Surrogate-model predictions

| Crystal | Space group | Case | Functional | Remark | Result |
|---|---|---|---|---|---|
| zinc blende ZnTe | F4̄3m | vacancy-assisted diffusion of substitutional Sb on Zn sites, 1- charge state | ML-predicted DFT-HSE06 | - | migration barrier 1.55 eV |
| bixbyite In₂O₃ | - | Zn-P pair (ZnIn–PO) | estimated DFT-HSE06 | shallow levels aren't counted | (2+/0) charge transition level above the VBM 2.31 eV |
| 4H-SiC | - | F-vacancy pair (Fᵢ–V_C) | surrogate DFT-HSE06 | shallow levels aren't counted | acceptor ionization energy (0/-) 2.34 eV |
| wurtzite ZnO | P63mc | La on Zn's site next to Te on O's site | surrogate DFT-HSE06 | - | association energy (neutral pair from neutral constituents, energy cost of separating the pair) 0.08 eV |
| polar orthorhombic HfO₂ | Pca2₁ | Li-Sn pair (Liᵢ–Sn_Hf) | estimated DFT-HSE06 | shallow levels aren't counted | (+/-) charge transition level above the VBM 4.42 eV |
| wurtzite GaN | P6₃mc | Mn-vacancy pair (Mnᵢ–V_N) | ML-estimated DFT-HSE06 | shallow levels aren't counted | (3+/2+) charge transition level above the VBM 0.64 eV |
| beta-Si₃N₄ | - | In-Ge pair (InSi–GeSi) | estimated DFT-HSE06 | shallow levels aren't counted | acceptor ionization energy (0/-) 0.51 eV |
| α-Al2O3 | R-3c | vacancy of Al next to interstitial O | ML-DFT-HSE06 | - | association energy (V_Al[0] + Oᵢ[0] ⇌ (V_Al–Oᵢ)[0], energy cost of separating the pair) 2.57 eV |
| ZnGaInO₄ | P2/m | vacancy-Ge pair (VO–GeIn), an ordered alloy | ML-DFT-HSE06 | - | association energy (EF = Ev + Eg/2, energy cost of separating the pair) -0.43 eV |
| HfZrO4 | Pc | Sc on Hf's site next to interstitial Na, an ordered alloy | surrogate DFT-HSE06 | shallow levels aren't counted | (0/2-) charge transition level above the VBM 5.49 eV |
| monoclinic ZrO2 | P21/c | I on O's site next to Ti on Zr's site | surrogate DFT-HSE06 | - | association energy (I_O[3+] + Ti_Zr[2+] ⇌ (I_O–Ti_Zr)[5+], energy cost of separating the pair) 1.09 eV |
| wurtzite AlN | - | Se-Nb pair (SeN–NbAl) | ML-DFT-HSE06 | - | association energy (Nb_Al[+] + Se_N[+] ⇌ (Nb_Al–Se_N)[2+], energy cost of separating the pair) -0.23 eV |
| HfSiO4 | I41/amd | C on Hf's site next to Mo on Hf's site | estimated DFT-HSE06 | - | association energy (EF = Ev + Eg/2, energy cost of separating the pair) 0.5 eV |
| hexagonal La₂O₃ | - | vacancy-Ta pair (VO–TaLa) | ML-estimated DFT-HSE06 | - | association energy (Ta_La[0] + V_O[0] ⇌ (Ta_La–V_O)[0], energy cost of separating the pair) 0.42 eV |
| β-Ga₂O₃ | - | Cu-Mg pair (Cuᵢ–Mg_Ga) | ML-DFT-HSE06 | shallow levels aren't counted | (2+/+) charge transition level above the VBM 0.27 eV |
| diamond cubic Si | Fd-3m | P on Si's site next to interstitial C | ML-predicted DFT-HSE06 | - | association energy (p-type limit, EF = Ev, energy cost of separating the pair) 0.09 eV |
| periclase (MgO) | - | Ge-Ga pair (GeMg–GaMg) | estimated DFT-HSE06 | shallow levels aren't counted | (+/-) charge transition level above the VBM 5.45 eV |
| hexagonal boron nitride | - | complex formed by Cu at the B position and Sr at the B position | surrogate DFT-HSE06 | - | association energy (Cu_B[0] + Sr_B[0] ⇌ (Cu_B–Sr_B)[0], energy cost of separating the pair) 2.29 eV |
| zinc blende GaAs | F4̄3m | Li-Mo pair (Liᵢ–Mo_Ga) | estimated DFT-HSE06 | - | association energy (EF = Ev + Eg/2, energy cost of separating the pair) 0.09 eV |
| diamond-cubic Ge | Fd3̄m | Li-S pair (Liᵢ–S_Ge) | ML-predicted DFT-HSE06 | shallow levels aren't counted | (+/-) charge transition level above the VBM 0.73 eV |
| zinc blende InP | - | N-As pair (Nᵢ–As_P) | ML-DFT-HSE06 | - | association energy (As_P[0] + Nᵢ[0] ⇌ (As_P–Nᵢ)[0], energy cost of separating the pair) 0.14 eV |
| rhombohedral perovskite AlLaO₃ | - | Cl-Li pair (Clᵢ–Li_Al) | ML-estimated DFT-HSE06 | shallow levels aren't counted | (2-/3-) charge transition level above the VBM 3.67 eV |
| C | Fd-3m | As on C's site next to interstitial Cl | ML-predicted DFT-HSE06 | - | association energy (As_C[+] + Clᵢ[0] ⇌ (As_C–Clᵢ)[+], energy cost of separating the pair) 0.06 eV |
| tungstenite (WS₂) | P6₃/mmc | Se-Cu pair (SeS–CuW) | ML-estimated DFT-HSE06 | - | association energy (EF = Ev + Eg/2, energy cost of separating the pair) 0.15 eV |